Values estimated by a neural network for real and hypothetical materials (not simulated directly)

Formula  Method  Electron barrier [eV]
SiO2(0001) (quartz type)–CuZn(110) interface  ML-r2SCAN+rVV10 with HSE06 band edges  2.69
Zr-terminated orthorhombic perovskite-structured SrZrO3(101)–Pb(111) interface  ML-r2SCAN+rVV10 with HSE06 band edges  1.97
Hf-terminated orthorhombic perovskite-structured SrHfO3(010)–Pb(001) interface  ML-r2SCAN+rVV10 with HSE06 band edges  2.48
Cr(110) on CdF2(111) (fluorite structure)  ML-r2SCAN+rVV10 with HSE06 band edges  0.17
wurtzite-structured AlN(11−20)–V(110) interface  ML-r2SCAN+rVV10 with HSE06 band edges  2.45
Ga2O3(01−12) (corundum type)–Ir(001) interface  ML-r2SCAN+rVV10 with HSE06 band edges  1.60
matlockite-structured LaOBr(001)–Hf(0001) interface  ML-r2SCAN+rVV10 with HSE06 band edges  1.06
antifluorite-structured Na2O(111)–Cu3Au(111) interface  ML-r2SCAN+rVV10 with HSE06 band edges  2.55
orthorhombic perovskite-structured YAlO3(001)–CoAl(110) interface  ML-r2SCAN+rVV10 with HSE06 band edges  3.39
Ga2O3(01−12) (corundum type)–Ni(111) interface  ML-r2SCAN+rVV10 with HSE06 band edges  1.51
rhombohedral trifluoride-structured AlF3(10−10)–Cu(111) interface  ML-r2SCAN+rVV10 with HSE06 band edges  2.50
wurtzite-structured AlN(10−10)–Na(110) interface  ML-r2SCAN+rVV10 with HSE06 band edges  2.50
orthorhombic perovskite-structured CaTiO3(100)–Ni(111) interface  ML-r2SCAN+rVV10 with HSE06 band edges  0.24
Al-terminated γ-LiAlO2-structured LiAlO2(101)–V(110) interface  ML-r2SCAN+rVV10 with HSE06 band edges  2.55
rock salt-structured SrO(001)–Ta(110) interface  ML-r2SCAN+rVV10 with HSE06 band edges  0.60
Cu(111) on Ca-ended CaSnO3(010) (orthorhombic perovskite structure)  ML-r2SCAN+rVV10 with HSE06 band edges  0.78
SiC(11−20) (4H type)–Pt3Sn(111) interface  ML-r2SCAN+rVV10 with HSE06 band edges  1.74
shcherbinaite-structured V2O5(001)–Pt(111) interface  ML-r2SCAN+rVV10 with HSE06 band edges  0.50
orthorhombic perovskite-structured NaTaO3(010)–Pb(111) interface  ML-r2SCAN+rVV10 with HSE06 band edges  0.54
GeO2(101) (rutile type)–Ag(001) interface  ML-r2SCAN+rVV10 with HSE06 band edges  0.56
K-terminated cubic perovskite-structured KMgF3(001)–Mg(0001) interface  ML-r2SCAN+rVV10 with HSE06 band edges  3.70
pseudobrookite-structured Ta3N5(110)–Ta(110) interface  ML-r2SCAN+rVV10 with HSE06 band edges  0.28
β-YF3-structured YF3(001)–Os(0001) interface  ML-r2SCAN+rVV10 with HSE06 band edges  4.53
andalusite-structured Al2SiO5(101)–Bi(0001) interface  ML-r2SCAN+rVV10 with HSE06 band edges  2.72